* O₆H₁₆BrZn (P2₁, No. 4): ML-r²SCAN+rVV10 shifted to the HSE06 gap energy at which direct absorption first reaches 10 per micrometre 6.6 eV
* orthorhombic Ca₂SnO₄ (010) grown on spinel ZnRh₂O₄ (110): ML-r²SCAN+rVV10 interface dipole potential -1.1 eV